LaNiRhAu2 (No. 129) by ML-r2SCAN => optical reflectivity R at 650 nm 58.0 %
ZrPdGa2 (No. 11) by ML-r2SCAN => optical reflectivity R at 650 nm 53.4 %
AlZnGa4 (No. 140) by ML-r2SCAN => optical reflectivity R at 650 nm 84.3 %
Ta3V3TcMo (No. 17) by ML-r2SCAN => optical reflectivity R at 650 nm 59.3 %
LiMgPt6 (No. 225) by ML-r2SCAN => optical reflectivity R at 650 nm 74.5 %
Lu5FeB4Mo3 (No. 12) by ML-r2SCAN => optical reflectivity R at 650 nm 50.5 %
CaAuGa2Al (No. 44) by ML-r2SCAN => optical reflectivity R at 650 nm 56.6 %
Sc6Sb3AsSe2 (No. 12) by ML-r2SCAN => optical reflectivity R at 650 nm 37.7 %
YSc4Sn16Rh3 (No. 156) by ML-r2SCAN => optical reflectivity R at 650 nm 61.9 %
Ca2TbAu2As2 (No. 166) by ML-r2SCAN => optical reflectivity R at 650 nm 37.9 %
CoAuPd2 (No. 123) by ML-r2SCAN => optical reflectivity R at 650 nm 67.4 %
Zr2Ti3Ga (P63/mmc) by ML-r2SCAN => optical reflectivity R at 650 nm 58.2 %
ZrCr3In2 (No. 187) by ML-r2SCAN => optical reflectivity R at 650 nm 50.9 %
Y5Al2Si3Pd2C3 (Immm) by ML-r2SCAN => optical reflectivity R at 650 nm 45.9 %
ZrMnNi2C (No. 123) by ML-r2SCAN => optical reflectivity R at 650 nm 49.1 %
HfSiNi6 (No. 123) by ML-r2SCAN => optical reflectivity R at 650 nm 65.6 %